These calculated values have been blurred a little, so none is exact

The Ge_La-Si_La complex in hexagonal La2O3 was studied in approximate HSE06, where its fixed-charge binding energy for Ge_La(-1) + Si_La(+1) → Ge_La–Si_La(0) equals 0.73 eV.
N substituting for O next to the Y_Al substitutional defect in α-Al2O3 was studied in approximate HSE06 (remark: N_O–Y_Al(+4) may not be converged; the host may rearrange around N_O–Y_Al(+4)), where its complex binding energy for total charge +4 equals 0.51 eV.